## GaN channel with a Ge$_{0.6}$Sr$_{0.4}$O$_{1.6}$ dielectric
ML-r2SCAN with hybrid band edges results
remark: a learned potential made the glass; this method failed a lab check
conduction band offset (Ge$_{0.6}$Sr$_{0.4}$O$_{1.6}$ relative to GaN): 1.31 eV

## Si channel with a Nd$_{0.7}$Al$_{0.3}$O$_{1.09}$N$_{0.27}$ dielectric
ML-r2SCAN with hybrid band edges results
remark: a learned potential made the glass; this method failed a lab check; 4f levels left out
conduction band offset (Nd$_{0.7}$Al$_{0.3}$O$_{1.09}$N$_{0.27}$ relative to Si): 1.39 eV

## amorphous P0.5Sr0.5S1.5N0.17 on monolayer MoS2
ML-r2SCAN with hybrid band edges results
remark: a learned potential made the glass; this method failed a lab check
conduction band offset (P$_{0.5}$Sr$_{0.5}$S$_{1.5}$N$_{0.17}$ relative to MoS$_2$): 2.37 eV

## GaN channel with an Er$_{0.9}$Hf$_{0.1}$O$_{1.13}$N$_{0.28}$ dielectric
ML-r2SCAN with hybrid band edges results
remark: a learned potential made the glass; this method failed a lab check; 4f levels left out
conduction band offset (Er$_{0.9}$Hf$_{0.1}$O$_{1.13}$N$_{0.28}$ relative to GaN): 1.14 eV

## WSe$_2$ monolayer channel with a Sc$_{0.6}$Al$_{0.4}$O$_{1.5}$ dielectric
ML-r2SCAN with hybrid band edges results
remark: a learned potential made the glass; this method failed a lab check
conduction band offset (Sc$_{0.6}$Al$_{0.4}$O$_{1.5}$ relative to WSe$_2$): 1.91 eV

## 3C-SiC channel with a Ta$_{0.6}$Ge$_{0.4}$O$_{2.3}$ dielectric
ML-r2SCAN with hybrid band edges results
remark: a learned potential made the glass; this method failed a lab check
conduction band offset (Ta$_{0.6}$Ge$_{0.4}$O$_{2.3}$ relative to 3C-SiC): 1.51 eV

## WSe$_2$ monolayer channel with a La$_{0.9}$Er$_{0.1}$O$_{1.5}$ dielectric
ML-r2SCAN with hybrid band edges results
remark: a learned potential made the glass; this method failed a lab check; 4f levels left out
conduction band offset (La$_{0.9}$Er$_{0.1}$O$_{1.5}$ relative to WSe$_2$): 3.08 eV

## MoS$_2$ monolayer channel with an Al$_{0.9}$La$_{0.1}$O$_{1.5}$ dielectric
ML-r2SCAN with hybrid band edges results
remark: a learned potential made the glass; this method failed a lab check
conduction band offset (Al$_{0.9}$La$_{0.1}$O$_{1.5}$ relative to MoS$_2$): 2.60 eV